Machine-learning estimates for real and hypothetical materials (not simulated directly).

Task: estimate the ML-r²SCAN+rVV10 result for the W (110)–ML Sb2Te3 interface.
Answer: unrelaxed work of separation 3.1 J/m²